- AgLiTe3Th (Cm, no. 8): ML-r2SCAN+rVV10 electron effective mass 0.86 m₀